Machine-learning estimates, not calculations

formula & system & theory & migration barrier [eV] \\
\hline
diamond-cubic silicon & interstitial Cr diffusion, triply positive & ML-estimated HSE06 & 1.23 \\
diamond-cubic carbon & $\mathrm{Va_{C}}$-mediated $\mathrm{Mo_{C}}$ diffusion, doubly negative & estimated r²SCAN & 7.67 \\